Q: What does ML-r2SCAN+rVV10 give for the (110) surface of tetragonal TlGeO2 (I4/mcm, tetragonal)?
A: The work function is 3.57 eV.